Machine-learning estimates, not calculations

According to ML-estimated HSE06, interstitial Nb diffusion in rhombohedral LaAlO3 (R-3c) (3+ charge state) has a migration barrier of 1.81 eV.